At the ML-r2SCAN meta-GGA level, MgMoO4 in Cmcm (remark: without LO-TO splitting) shows an ω_max(Γ) of 978 cm-1.